Predictions of a model fitted to DFT (not simulated directly):

Calculations on the (011) surface plane of FePO₄ (iron phosphate) (C222₁) (from the bulk band edges) with ML-DFT-r2SCAN yield an E_vac − E_VBM of 8.83 eV. With ML-DFT-HSE06, we obtain for the (022̄1) surface plane of BeFeGeO₄ (R3) (from the bulk band edges) an E_vac − E_VBM of 5.93 eV. Calculations on the (10-11) surface of SrPb2O6 (P-31m) (from the bulk band edges) with ML-DFT-r2SCAN yield an E_vac − E_VBM of 7.23 eV. Calculations on the (-111) surface of C2H10Ga2Ge4N2O12 (P-1) (from the bulk band edges) with ML-DFT-HSE06 yield an E_vac − E_VBM of 8.59 eV.